A fitted model's guesses for known or invented materials.

Q: What does ML-r2SCAN shifted to the HSE06 gap give for orthorhombic TeSbS (Pca2<sub>1</sub>, No. 29)?
A: The refractive-index anisotropy at 589 nm is 1.09.

Task: estimate the ML-r2SCAN+U shifted to the HSE06 gap result for triclinic CrSn<sub>4</sub>O<sub>10</sub> (P-1, No. 2).
Answer: refractive-index anisotropy at 589 nm 0.29

Task: estimate the ML-r2SCAN+rVV10 shifted to the HSE06 gap result for monoclinic C<sub>16</sub>H<sub>19</sub>OV (Pc, No. 7).
Answer: refractive-index anisotropy at 589 nm 0.144

Q: What does ML-r2SCAN shifted to the HSE06 gap give for monoclinic TmCrTeO<sub>6</sub> (C2, No. 5)?
A: The refractive-index anisotropy at 589 nm is 0.090.

Task: estimate the ML-r2SCAN shifted to the HSE06 gap result for orthorhombic NaLi<sub>2</sub>BSe<sub>4</sub> (Cmmm, No. 65).
Answer: refractive-index anisotropy at 589 nm 0.59

Q: What does ML-r2SCAN+rVV10 shifted to the HSE06 gap give for monoclinic TcH<sub>6</sub>Ir<sub>3</sub>F<sub>9</sub> (C2/c, No. 15)?
A: The refractive-index anisotropy at 589 nm is 0.27.

Q: What does ML-r2SCAN shifted to the HSE06 gap + spin-orbit coupling give for LiHgCl3 (Cmc21)?
A: The refractive-index anisotropy at 589 nm is 0.118.

Task: estimate the ML-r2SCAN+rVV10 shifted to the HSE06 gap result for Ag3GeBi3P6S20 (P212121).
Answer: refractive-index anisotropy at 589 nm 0.143

Q: What does ML-r2SCAN shifted to the HSE06 gap + spin-orbit coupling give for orthorhombic lead selenate (PbSeO<sub>4</sub>) (Pnma, No. 62)?
A: The refractive-index anisotropy at 589 nm is 0.034.

Task: estimate the ML-r2SCAN+rVV10 shifted to the HSE06 gap result for C4H4O6Mn (P212121).
Answer: refractive-index anisotropy at 589 nm 0.091

Q: What does ML-r2SCAN shifted to the HSE06 gap give for monoclinic RbYZnF<sub>6</sub> (P2<sub>1</sub>/m, No. 11)?
A: The refractive-index anisotropy at 589 nm is 0.0143.

Task: estimate the ML-r2SCAN shifted to the HSE06 gap result for triclinic Rb<sub>3</sub>Ag(PO<sub>4</sub>)<sub>2</sub> (P-1, No. 2).
Answer: refractive-index anisotropy at 589 nm 1.32

Q: What does ML-r2SCAN+rVV10 shifted to the HSE06 gap give for monoclinic CeCd<sub>3</sub>Se<sub>2</sub>Br<sub>6</sub> (C2/m, No. 12)?
A: The refractive-index anisotropy at 589 nm is 0.28.

Q: What does ML-r2SCAN+rVV10 shifted to the HSE06 gap give for trigonal Al<sub>5</sub>As<sub>2</sub>Se<sub>6</sub> (P3<sub>1</sub>21, No. 152)?
A: The refractive-index anisotropy at 589 nm is 0.112.

Task: estimate the ML-r2SCAN+U shifted to the HSE06 gap result for tetragonal Mg<sub>30</sub>ZnCrO<sub>32</sub> (P4/mmm, No. 123).
Answer: refractive-index anisotropy at 589 nm 0.0096

Q: What does ML-r2SCAN shifted to the HSE06 gap give for TiNb(PO4)3 (R3c)?
A: The refractive-index anisotropy at 589 nm is 0.0159.

Task: estimate the ML-r2SCAN+U+rVV10 shifted to the HSE06 gap result for orthorhombic MnFe<sub>4</sub>In<sub>5</sub>O<sub>15</sub> (Cmcm, No. 63).
Answer: refractive-index anisotropy at 589 nm 0.091

Task: estimate the ML-r2SCAN shifted to the HSE06 gap result for monoclinic Ca<sub>7</sub>Ag<sub>2</sub>Al<sub>6</sub>F<sub>34</sub> (C2/m, No. 12).
Answer: refractive-index anisotropy at 589 nm 0.0064

Task: estimate the ML-r2SCAN+U shifted to the HSE06 gap result for FeMnPdO4 (Imma).
Answer: refractive-index anisotropy at 589 nm 0.55

Q: What does ML-r2SCAN shifted to the HSE06 gap give for orthorhombic MgZnSiO<sub>4</sub> (Cmcm, No. 63)?
A: The refractive-index anisotropy at 589 nm is 0.036.

Task: estimate the ML-r2SCAN+rVV10 shifted to the HSE06 gap result for triclinic Si<sub>5</sub>Ge<sub>10</sub>H<sub>16</sub>O<sub>5</sub> (P-1, No. 2).
Answer: refractive-index anisotropy at 589 nm 0.252

Task: estimate the ML-r2SCAN+rVV10 shifted to the HSE06 gap result for orthorhombic SiOCl<sub>2</sub> (Pnna, No. 52).
Answer: refractive-index anisotropy at 589 nm 0.038

Q: What does ML-r2SCAN shifted to the HSE06 gap give for TlH2AsO3 (Cc)?
A: The refractive-index anisotropy at 589 nm is 0.049.

Q: What does ML-r2SCAN shifted to the HSE06 gap give for CaMg4Nb2N10 (C2/c)?
A: The refractive-index anisotropy at 589 nm is 0.37.

Q: What does ML-r2SCAN+rVV10 shifted to the HSE06 gap give for tetragonal BaSrF<sub>4</sub> (P4/nmm, No. 129)?
A: The refractive-index anisotropy at 589 nm is 0.0032.

Task: estimate the ML-r2SCAN+U shifted to the HSE06 gap result for triclinic Li<sub>2</sub>Ti<sub>7</sub>Mn<sub>5</sub>Zn<sub>2</sub>P<sub>12</sub>O<sub>52</sub> (P-1, No. 2).
Answer: refractive-index anisotropy at 589 nm 0.084

Q: What does ML-r2SCAN shifted to the HSE06 gap give for tetragonal Ga<sub>2</sub>GeTe (I-42d, No. 122)?
A: The refractive-index anisotropy at 589 nm is 0.102.

Q: What does ML-r2SCAN+rVV10 shifted to the HSE06 gap give for orthorhombic LiMgI<sub>3</sub> (Cmc2<sub>1</sub>, No. 36)?
A: The refractive-index anisotropy at 589 nm is 0.0207.

Task: estimate the ML-r2SCAN+rVV10 shifted to the HSE06 gap result for triclinic HgY<sub>2</sub>Te<sub>2</sub>Se<sub>2</sub> (P1, No. 1).
Answer: refractive-index anisotropy at 589 nm 0.36

Task: estimate the ML-r2SCAN shifted to the HSE06 gap result for monoclinic Ag<sub>7</sub>TaS<sub>6</sub> (Cm, No. 8).
Answer: refractive-index anisotropy at 589 nm 0.134

Task: estimate the ML-r2SCAN+rVV10 shifted to the HSE06 gap result for orthorhombic scandium(III) sulfide (Sc<sub>2</sub>S<sub>3</sub>) (Cmc2<sub>1</sub>, No. 36).
Answer: refractive-index anisotropy at 589 nm 0.152

Q: What does ML-r2SCAN shifted to the HSE06 gap give for triclinic K<sub>3</sub>Y<sub>2</sub>ScO<sub>6</sub> (P-1, No. 2)?
A: The refractive-index anisotropy at 589 nm is 0.072.